Estimates, from a fitted model

# ML-estimated band gap [electron volts]; ML-estimated room-temperature thermal conductivity [W/(m K)]; ML-estimated formation enthalpy [eV/atom]; ML-estimated volume per atom [Å³]; ML-estimated highest Raman-active frequency [THz]
CdCo2O4 1.71 7.8 -1.35 10.4 20
SrAlSi4P5O3 2.40 3.11 -1.36 18.3 24
Na3Li20S13 3.98 4.48 -1.46 16.4 13
As0.75Sb4.25IO7 2.67 1.20 -1.32 18.8 22
NaTm6Mn6BiO23 1.90 2.16 -2.78 11.3 22
tetragonal KLiCdS2 (I4/mmm) 2.95 2.11 -1.21 23 11
Rb2Sr3HgH12O11 3.97 1.26 -1.57 11.8 97
In0.1Ga0.9Sb 0.63 10.0 -0.20 29 6.8
Li0.11Ag0.89GaSe2 (I-42d) 1.86 0.72 -0.56 24 9.5
Sr2YScTe5 1.19 0.78 -1.70 32 6.9
Al0.9Ga0.1As0.9Sb0.1 1.91 13.6 -0.53 23 12
KNa3PbO4 2.38 1.81 -1.50 16.5 17
MgPbO3 2.64 6.4 -1.82 12.0 18
Ca2Hf0.98Pt0.02S4 2.37 2.00 -2.13 24 11
CaV2TeO7 2.45 1.88 -2.38 14.0 29
Li0.2Ag0.8InSe2 1.37 0.81 -0.56 26 9.1
Mg3H10C6S2O20 6.22 1.76 -1.55 10.3 94
Ca2EuSb2 1.04 2.62 -1.25 34 5.3
Nd2MgRuO6 0.76 3.06 -2.88 12.0 21
BaIn2Te4 1.52 0.75 -0.89 37 5.7
orthorhombic KTeO3 (Pnma) 2.51 2.23 -1.49 14.8 22
Fe0.08Pb0.92I2 2.28 0.54 -0.58 41 3.8
KNb3S2O12 3.43 2.10 -2.26 14.5 33
N2H8Ir0.96Os0.04Cl6 2.29 1.60 -0.62 14.0 74